# Neural-network predictions for real and hypothetical materials (not first-principles results)

C7H7N2NdO8 (space group P-1); ML-r2SCAN+rVV10; shear modulus G 14 GPa
Mo56Al26Co18 glass; ML-DFT-r2SCAN (remark: a learned potential made the glass); formation energy per atom (E_form) 0.1 eV atom⁻¹
Pd8Ga2Sb (space group C2/m); ML-DFT-HSE06; estimated band gap 0.0 eV
GaN(10-10) contacted by TiAl3; ML-r2SCAN with HSE06 band edges (remark: this method failed a lab check); Schottky barrier height for electrons 0.6 eV
trigonal HfS2(0001)/orthorhombic Sr3GeO(100) heterostructure; ML-r2SCAN+rVV10 with HSE06 band edges; hole barrier from HfS2 into Sr3GeO -1.5 eV
Ca2RhPbO6 (space group P21/c); ML-DFT-r2SCAN; shear modulus G 60 GPa
Sn8Ge2B3 (space group Pmmn); ML-DFT-PBEsol; room-temperature resistivity 30 μΩ·cm
Bi2Sn3O9 (space group P422); ML-DFT-HSE06; optical dielectric constant 4.4
I4/mmm TiGa3(112) on P-3m1 BaMg2P2(0001); ML-r2SCAN+rVV10 with HSE06 band edges (remark: this method failed a lab check); Schottky barrier height for electrons 0.4 eV
RhRuNbO6 (space group P-4m2); ML-DFT-r2SCAN; estimated band gap 0.0 eV
TlBa2FeO5 (space group Ima2); ML-r2SCAN+U; bulk elastic modulus 94 GPa
Mg2Cd3S2O3(10-10) slab (space group P63mc), from the bulk band edges; ML-DFT-HSE06; ionization energy 6.3 eV